According to ML-r2SCAN+rVV10, BaAgP [C2/m] (at T = 300 K) has a thermal-conductivity-weighted median phonon group velocity of 1.8 km s⁻¹.